Calculated results with some random noise added

Task: estimate the approximate r2SCAN result for Pd interstitial [0] in HfZrO4 in Pc (ordered ferroelectric).
Answer: hopping barrier for long-range diffusion (along [1 0 0]) 0.95 eV

Task: estimate the approximate r2SCAN result for N_O with a neighbouring V_O in charge state +1 in SnO in P4/nmm (tetragonal).
Answer: hopping barrier for long-range diffusion (within the (0 0 1) plane) 0.59 eV

Q: What does approximate r2SCAN give for C interstitial [0] in SiGe, ordered as zinc blende (the real alloy is random)?
A: The hopping barrier for long-range diffusion (in all three dimensions) is 1.17 eV.

Task: estimate the approximate r2SCAN result for Sn_i with charge +4 in Ga2O3 (β-phase) (remark: r2SCAN's barrier changed by +0.36 eV from the smaller supercell to the larger, so it may not be converged in the cell's size; In r2SCAN a form with the displaced host atom further from the guest, or the host further rearranged, lies up to 0.5 eV below the lowest compact form).
Answer: migration energy (along [0 0 1]) 1.16 eV